ML estimates for possibly hypothetical materials:

Zr₆TaV₁₄Pd₃Pt₁₆ in Pmm2, #25 / ML-r2SCAN meta-GGA / Im ε_inter at ħω = 1.5 eV: 35.2
La6AgTe3S2 in C2/m / ML-r2SCAN+rVV10 / Im ε_inter at ħω = 1.5 eV: 8.9
Sr3Nd2Y2Si5Br in P4/mbm / ML-r2SCAN meta-GGA / Im ε_inter at ħω = 1.5 eV: 13.8
Dy₃ZnFe₄ in P4/mmm, #123 / ML-r2SCAN meta-GGA / Im ε_inter at ħω = 1.5 eV: 24.4
Zr₂GaSi₂ in P4/mbm, #127 / ML-r2SCAN meta-GGA / Im ε_inter at ħω = 1.5 eV: 27.0
Pd₂Be in I4/mmm, #139 / ML-r2SCAN meta-GGA / Im ε_inter at ħω = 1.5 eV: 18.7
Ba₃ZrMg₈ in R3m, #160 / ML-r2SCAN meta-GGA / Im ε_inter at ħω = 1.5 eV: 19.4
Zn₃CoNi₃Ag₃S₆ in P-3m1, #164 / ML-r2SCAN meta-GGA / Im ε_inter at ħω = 1.5 eV: 12.3
Ba₂ZnSn₃ in Pmm2, #25 / ML-r2SCAN+rVV10 / Im ε_inter at ħω = 1.5 eV: 13.6
ZrAu₃Al₇ in R-3c, #167 / ML-r2SCAN meta-GGA / Im ε_inter at ħω = 1.5 eV: 32.6
Mo₅W₃ in Cmmm, #65 / ML-r2SCAN meta-GGA / Im ε_inter at ħω = 1.5 eV: 23.2
YbCoGa5 in P4/mmm / ML-r2SCAN meta-GGA / Im ε_inter at ħω = 1.5 eV: 26.7
Si₃Bi₄ in C2/m, #12 / ML-r2SCAN meta-GGA / Im ε_inter at ħω = 1.5 eV: 30.1
VNiRu4 in F-43m / ML-r2SCAN meta-GGA / Im ε_inter at ħω = 1.5 eV: 64
Zr₄Nb₄Ir₃S₄N in Pmmm, #47 / ML-r2SCAN meta-GGA / Im ε_inter at ħω = 1.5 eV: 24.6
Sc3GaGe2Pd4Ru2 in P4/nmm / ML-r2SCAN meta-GGA / Im ε_inter at ħω = 1.5 eV: 20.7
Co3Te2 in C2/c / ML-r2SCAN meta-GGA / Im ε_inter at ħω = 1.5 eV: 24.2
Sc₃Ni₈Ag in R3m, #160 / ML-r2SCAN meta-GGA / Im ε_inter at ħω = 1.5 eV: 34.3
Mg₄Pd₂Cu in R-3m, #166 / ML-r2SCAN meta-GGA / Im ε_inter at ħω = 1.5 eV: 14.9
Sc2Pt3Zn2 in R-3m / ML-r2SCAN meta-GGA / Im ε_inter at ħω = 1.5 eV: 23.4
Ba₃Zn₂Sb₄ in C2/m, #12 / ML-r2SCAN+rVV10 / Im ε_inter at ħω = 1.5 eV: 4.64
BaSrMgAl in F-43m / ML-r2SCAN meta-GGA / Im ε_inter at ħω = 1.5 eV: 16.0
Ba₆Sr₃Ag₄BiPd₃ in Cm, #8 / ML-r2SCAN meta-GGA / Im ε_inter at ħω = 1.5 eV: 14.9
Ba₅Ru₆Co in Immm, #71 / ML-r2SCAN meta-GGA / Im ε_inter at ħω = 1.5 eV: 20.6